Estimates, from a fitted model

ML-estimated bulk modulus [GPa]:
Zn$_4$BeSe$_5$ 71
Cr3AuO 160
BiSeCl 30.0
Sr(ONa)I 35.8
Pd0.94Ir0.06 198
TeCl2 14.9
C$_5$Cl$_{3.8}$F$_{0.2}$ 9.6
CoGe$_3$ [Fm$\bar{3}$m, #225] 117